Estimates for ideal, clean interfaces

compound	theory	remark	W_sep [J/m2]
W(100) [Pm-3n] on top of InGaAs2(100) [P-4m2] [zincblende (110)]	ML-estimated r2SCAN+rVV10	this method failed a lab check: work of separation	2.9
Ag3Sn(100) [Pmmn] on top of YZn(111) [Pm-3m]	ML-estimated r2SCAN+rVV10	-	2.2
WC(10-10) [P-6m2] on top of BaAgP(10-10) [P63/mmc]	ML-estimated r2SCAN+rVV10	this method failed a lab check: work of separation	1.2
SrAg5(11-21) [P6/mmm] on top of NbIr3(111) [Pm-3m]	ML-estimated r2SCAN+rVV10	-	2.8
Ta(111) [Im-3m] on top of RbErO2(0001) [R-3m]	ML-estimated r2SCAN+rVV10	this method failed a lab check: work of separation	0.4
Pd2Si(11-21) [P-62m] on top of GeO2(01-11) [P3121]	ML-estimated r2SCAN+rVV10	this method failed a lab check: work of separation	2
Sb2Se3(100) [Pnma] on top of InGaP2(100) [P-4m2] [zincblende (110)]	ML-estimated r2SCAN+rVV10	-	0.4
Fe(100) [Im-3m] on top of Al5C3N(0001) [P63/mmc]	ML-estimated r2SCAN+rVV10	this method failed a lab check: work of separation	2.7
Re(10-11) [P63/mmc] on top of P2O5(100) [Pnma]	ML-estimated r2SCAN+rVV10	this method failed a lab check: work of separation	0.5
P213 FeSi(100) on F-43m ZnTe(100)	ML-estimated r2SCAN+rVV10	-	1.7
RuAl(110) [Pm-3m] on top of InGaAs2(100) [P-4m2] [zincblende (110)]	ML-estimated r2SCAN+rVV10	this method failed a lab check: work of separation	2.3
NbP(101) [I41md] on top of RbHoO2(0001) [R-3m]	ML-estimated r2SCAN+rVV10	this method failed a lab check: work of separation	0.6
YbIn(100) [Pm-3m] on top of CaCN2(01-12) [R-3m]	ML-estimated r2SCAN+rVV10	this method failed a lab check: work of separation	0.9
Pnnm CrB4(101) on P63/mmc TaS2(0001)	ML-estimated r2SCAN+rVV10	-	1.6
MgAg(100) [Pm-3m] on top of CoSn(10-10) [P6/mmm]	ML-estimated r2SCAN+rVV10	-	2.1
ZrIr3(100) [Pm-3m] on top of TiSi2(111) [Fddd]	ML-estimated r2SCAN+rVV10	-	5.2